Output of a DFT surrogate (not first-principles results)

When double-layer Mg2Tl2Te5 is calculated with ML-r2SCAN+rVV10 (remark: this method failed a lab check), the work of adhesion is 0.292 J m-2.